Machine-learning estimates:

SrNdGaO4 (I4mm)
functional: ML-r²SCAN
CBM effective mass: 0.53 m₀

C8Li8O (P21/c)
functional: ML-r2SCAN+rVV10
CBM effective mass: 1.15 m₀

Mg15WSi16O48 (Cm)
functional: ML-r²SCAN
CBM effective mass: 1.10 m₀

Al14H14CuIN2O2 (Pc)
functional: ML-r2SCAN+rVV10
CBM effective mass: 0.85 m₀

Nd4Li(AsO3)5F3 (C2)
functional: ML-r²SCAN
CBM effective mass: 7.8 m₀

AlTa(AsO4)2(SeO4) (Cc)
functional: ML-r²SCAN
CBM effective mass: 1.75 m₀

RaFeZrNbO7 (C2/c)
functional: ML-r2SCAN+U
CBM effective mass: 9.9 m₀

Nb2VO5 (P-1)
functional: ML-r2SCAN+U
CBM effective mass: 3.0 m₀

Y3Mg2CrTe8 (R-3m)
functional: ML-r²SCAN
CBM effective mass: 0.81 m₀

Na2SbAsSe2S3 (P1)
functional: ML-r2SCAN+rVV10
CBM effective mass: 0.65 m₀

Ba4Al6O13 (C2)
functional: ML-r²SCAN
CBM effective mass: 0.47 m₀

Ca12Al14O33 (I-4)
functional: ML-r2SCAN, without spin-orbit coupling, over all directions
CBM effective mass: 0.52 m₀

Ti2SnPoO8 (Fddd)
functional: ML-r2SCAN+rVV10
CBM effective mass: 1.45 m₀

Ag6Ge3Rh2S13 (Cmc21)
functional: ML-r2SCAN+rVV10
CBM effective mass: 1.72 m₀

Rb3NaCr2O8 (P-3m1)
functional: ML-r²SCAN
CBM effective mass: 7.3 m₀

LiBaBO3 (P-1)
functional: ML-r²SCAN
CBM effective mass: 0.78 m₀